# Surrogate-model predictions (not calculations)

Calculations on Ca3LaSe4 (I4/mmm) with ML-r2SCAN+rVV10 yield a heat of formation of -2.28 eV/atom. With ML-r²SCAN, we obtain for La3MoAl3 (P6_3/m) a heat of formation of -0.24 eV/atom. Calculations on Si21SnGe2C24 (R3m) with ML-r2SCANh yield a heat of formation of -0.21 eV/atom. Calculations on Ba3Au8 (Immm) with ML-r²SCAN yield a heat of formation of -0.68 eV/atom.